Surrogate-model predictions

compound	theory	W$_{sep}$ [J m⁻²]
orthorhombic Pd$_{2}$B(101) grown on hexagonal SrPd$_{5}$(10-10)	ML-r2SCAN+rVV10	3.62
hexagonal NbSe$_{2}$(0001) grown on face-centered cubic Ag(111)	ML-r2SCAN+rVV10	1.21